Estimates, from a fitted model

H$_{6}$NiO$_{7}$Se | ML-estimated fundamental gap | 4.24 electronvolts
AlSeSNCl$_{5}$O$_{3}$ | ML-estimated fundamental gap | 4.25 electronvolts